Task: estimate the ML-r²SCAN+rVV10 result for C6H12O2N2 (P-1).
Answer: conduction-band effective mass 4 mₑ

Q: What does ML-HSE06 with spin-orbit coupling where it matters, over all directions give for BaNdInO4 (P21/c, no. 14)?
A: The conduction-band effective mass is 0.4 mₑ.

Q: What does ML-r²SCAN+rVV10 give for C28H30O2S2 (P-1, no. 2)?
A: The conduction-band effective mass is 4 mₑ.

Q: What does ML-r²SCAN+rVV10 give for PbSnS2 (Pnma, no. 62)?
A: The conduction-band effective mass is 0.4 mₑ.

Task: estimate the ML-r²SCAN+U result for Ni4Al2Ti9O25 (P21, no. 4).
Answer: conduction-band effective mass 8 mₑ

Task: estimate the ML-r²SCAN+rVV10 result for La10MgTi7O30 (P3, no. 143).
Answer: conduction-band effective mass 3 mₑ

Q: What does ML-r2SCAN meta-GGA give for GdMgF5 (Cmcm, no. 63)?
A: The conduction-band effective mass is 31 mₑ.

Task: estimate the ML-r²SCAN+U result for Ba5Li5O14 (C2).
Answer: conduction-band effective mass 7 mₑ

Q: What does ML-r²SCAN+rVV10 give for C6H16Cl4N4Pt (P21/c)?
A: The conduction-band effective mass is 4 mₑ.

Task: estimate the ML-r2SCAN meta-GGA result for Sr2Y2FeRhO8 (Fm-3m, no. 225).
Answer: conduction-band effective mass 9 mₑ

Q: What does ML-r2SCAN meta-GGA give for RaCaZrSnS6 (Pmm2, no. 25)?
A: The conduction-band effective mass is 0.4 mₑ.

Q: What does ML-r²SCAN+rVV10 give for Hg4SnSe6 (Cc, no. 9)?
A: The conduction-band effective mass is 0.06 mₑ.

Task: estimate the ML-r2SCAN meta-GGA result for CaZnO2 (P21/m).
Answer: conduction-band effective mass 0.4 mₑ

Q: What does ML-r²SCAN+rVV10 give for Ca4MgZnGa4As8 (C2/m, no. 12)?
A: The conduction-band effective mass is 0.27 mₑ.

Q: What does ML-r2SCAN meta-GGA give for Cs2NaYH6 (P2)?
A: The conduction-band effective mass is 0.8 mₑ.

Q: What does ML-r²SCAN+rVV10 give for Cs4InAsCl12 (C2, no. 5)?
A: The conduction-band effective mass is 2.1 mₑ.

Q: What does ML-r²SCAN+U give for CsSn2VF8 (P-1)?
A: The conduction-band effective mass is 33 mₑ.

Task: estimate the ML-r²SCAN+rVV10 result for Ag2TeSeS2 (Cmc21).
Answer: conduction-band effective mass 1.0 mₑ

Q: What does ML-r²SCAN+rVV10 give for LiAlAs4 (F222)?
A: The conduction-band effective mass is 0.3 mₑ.

Task: estimate the ML-r2SCAN meta-GGA result for Th2O(PO4)2 (Cmce, no. 64).
Answer: conduction-band effective mass 4 mₑ

Task: estimate the ML-r²SCAN+rVV10 result for KZnBr3 (P1, no. 1).
Answer: conduction-band effective mass 0.4 mₑ

Q: What does ML-r²SCAN+rVV10 give for TlCaPSe4 (P21/m, no. 11)?
A: The conduction-band effective mass is 0.5 mₑ.

Task: estimate the ML-r2SCAN meta-GGA result for Nb2Co2GaSb (I-42d, no. 122).
Answer: conduction-band effective mass 0.8 mₑ

Q: What does ML-r²SCAN+rVV10 give for N3H6Se4 (P21/c)?
A: The conduction-band effective mass is 0.8 mₑ.

Q: What does ML-r²SCAN+U give for Cs2CoSiS4 (Cmc21, no. 36)?
A: The conduction-band effective mass is 15 mₑ.

Task: estimate the ML-r²SCAN+rVV10 result for RbSnSbTe2Se (P21/c, no. 14).
Answer: conduction-band effective mass 0.3 mₑ

Q: What does ML-r²SCAN+rVV10 give for C6H8O4Zn (P2/c, no. 13)?
A: The conduction-band effective mass is 4 mₑ.

Q: What does ML-r²SCAN+rVV10 give for Sb2Te3 (C2/m)?
A: The conduction-band effective mass is 0.16 mₑ.

Task: estimate the ML-r²SCAN+rVV10 result for Ge2SeS3 (I4/mcm, no. 140).
Answer: conduction-band effective mass 0.5 mₑ

Task: estimate the ML-r²SCAN+U result for CaCrO(PO4) (C2/c).
Answer: conduction-band effective mass 2.1 mₑ

Q: What does ML-r²SCAN+rVV10 give for CsRhTe2 (R-3m)?
A: The conduction-band effective mass is 0.3 mₑ.

Q: What does ML-r2SCAN meta-GGA give for C4H4O4 (Pc, no. 7)?
A: The conduction-band effective mass is 3 mₑ.